Estimates, from a fitted model

# ML-estimated energy gap [electron volts]; ML-estimated thermal conductivity [W/(m K)]; ML-estimated highest Raman-active frequency [wavenumbers]
Ca2SrO3 = 6.29 9 420
TaHoSr2O6 = 4.62 2.6 810
Sr0.05Ca0.95LiSb = 1.35 2.4 350
MgTl4Ge2Se4.8S1.2 = 1.58 0.37 370
La2Co2Se2S3 = 0.82 1.4 340
Eu0.9Sr0.1Se = 2.09 2.0 160
Ge0.37Si0.63 = 1.03 77 480
Li2AgBiCl6 = 2.96 0.38 330